| Compound | Space group | Method | Direct optical absorption onset E_onset at 10 μm⁻¹ [eV] |
|---|---|---|---|
| Rb(NH3)2Br | C2/c, #15 | ML-r2SCAN+rVV10 shifted to the HSE06 gap | 6.4 |
| strontium calcium copper fluoride SrCaCuF6 | Imma, #74 | ML-r2SCAN shifted to the HSE06 gap | 6.6 |
| AsPO3 | C2/c, #15 | ML-r2SCAN+U shifted to the HSE06 gap | 5.8 |
| cesium sodium palladium chloride CsNaPdCl6 | P-1, #2 | ML-r2SCAN+rVV10 shifted to the HSE06 gap | 2.8 |